Estimates, from a fitted model

For each compound: ML-estimated dielectric constant; ML-estimated linear coefficient of thermal expansion [10⁻⁶/K]; ML-estimated mean atomic volume [Å³]; ML-estimated high-frequency dielectric constant
La$_2$Zr$_2$GeO$_9$ (C2/m, No. 12) is 20.7 7.8 13.60 4.16
In$_2$ZnCrO$_7$ is 11.5 9.2 13.18 4.45
Sn$_{0.1}$Si$_{0.9}$ is 12.8 3.5 21.2 12.7
Ca$_{0.77}$Sr$_{0.23}$MnO$_3$ is 36.2 13.3 10.62 7.0
DyCrSe$_3$ is 18.7 11.3 21.2 11.3
V2S5 is 10.3 14.5 18.28 9.8
Cs$_2$Sb$_4$Te$_{11}$ is 29.6 23.5 37.3 13.1
Si2Bi2O7 is 15.7 8.2 13.88 4.02
Sb$_2$Zn (P2$_1$/c, No. 14) is 19.5 9.7 29.6 16.1
Sr$_2$HoNbNd$_{0.0034}$Ce$_{0.0146}$O$_{6.036}$ is 28.7 8.4 14.06 4.20
SrLaDyO$_4$ is 22.9 11.2 15.76 4.03
LaSbAs$_2$O$_9$ is 10.4 6.9 14.08 3.29
Ba1.95Zn0.05SrTeO6 is 15.6 11.0 15.64 3.62
La0.9Bi0.1GaO3 is 31.1 9.8 12.22 4.43
La$_2$AlNdO$_6$ is 24.7 10.1 13.55 4.32
Na2MgTiTe4 is 19.1 26.0 29.0 7.8